ML estimates for possibly hypothetical materials:

ML-r²SCAN+rVV10 run on CoPt (101) on top of tantalum diarsenide (100) (remark: this method failed a lab check) finished: work of separation = 3.1 J m⁻²
ML-r²SCAN+rVV10 run on P213 CoSi(110) on Pm-3m TbMg(100) (remark: this method failed a lab check) finished: work of separation = 3.2 J m⁻²
ML-r²SCAN+rVV10 run on gadolinium orthogallate (110) on top of LaRh2 (111) (remark: this method failed a lab check) finished: work of separation = 2.8 J m⁻²
ML-r²SCAN+rVV10 run on P4mm BaTiO3(110) on C2/c Bi2Se3O10(100) (remark: this method failed a lab check) finished: work of separation = 0.9 J m⁻²
ML-r²SCAN+rVV10 run on Gd3BiO3 (100) on top of Y2BiO2 (001) (remark: this method failed a lab check) finished: work of separation = 1.9 J m⁻²
ML-r²SCAN+rVV10 run on CaZn2P2 (0001) on top of sodium yttrium sulfide (0001) (remark: this method failed a lab check) finished: work of separation = 0.5 J m⁻²
ML-r²SCAN+rVV10 run on trimolybdenum silicide (110) on top of cubic germanium telluride (100) (remark: this method failed a lab check) finished: work of separation = 3.3 J m⁻²
ML-r²SCAN+rVV10 run on tetragonal molybdenum dioxide (100) on top of tantalum oxynitride (100) (remark: this method failed a lab check) finished: work of separation = 2.4 J m⁻²
ML-r²SCAN+rVV10 run on LaAsTe (001) on top of La2TiO5 (100) (remark: this method failed a lab check) finished: work of separation = 1.3 J m⁻²
ML-r²SCAN+rVV10 run on MgBe2N2 (0001) on top of strontium bismuth tantalate (100) (remark: this method failed a lab check) finished: work of separation = 1.2 J m⁻²
ML-r²SCAN+rVV10 run on rubidium sulfide (110) on top of Cu2SiS3 (010) (remark: this method failed a lab check) finished: work of separation = 0.8 J m⁻²
ML-r²SCAN+rVV10 run on hexagonal cadmium sulfide (10-10) on top of bismuth telluride (0001) (remark: this method failed a lab check) finished: work of separation = 0.3 J m⁻²